Machine-learning estimates, not calculations

ML-r2SCAN+rVV10 predicts that Fm-3m CdF2(111) on I41/amd ScPO4(100) has a work of separation of 0.95 J/m². ML-r2SCAN+rVV10 gives Fm-3m Au(100) on I-4 BAsO4(100) (remark: this method failed a lab check: work of separation) a work of separation of 0.44 J/m². ML-r2SCAN+rVV10 predicts that P4/mbm V3B2(201) on Cmcm CaAg(001) has a work of separation of 2.29 J/m². ML-r2SCAN+rVV10 gives Pt(111) on Al-terminated LiAlO2(101) (γ-LiAlO2 type) (remark: this method failed a lab check: a work of adhesion's change between two substrates) a work of separation of 1.45 J/m². ML-r2SCAN+rVV10 predicts that cubic NbO(100) on top of tetragonal AgGaSe2(101) (remark: this method failed a lab check: work of separation) has a work of separation of 2.18 J/m². ML-r2SCAN+rVV10 gives tetragonal PbTiO3(100) on top of tetragonal ThOS(001) a work of separation of 1.04 J/m². ML-r2SCAN+rVV10 predicts that trigonal CuScS2(11-20) on top of tetragonal GeO2(100) has a work of separation of 0.55 J/m². ML-r2SCAN+rVV10 gives rhombohedral NdAlO3(0001) on top of rhombohedral GaF3(01-12) a work of separation of 1.76 J/m².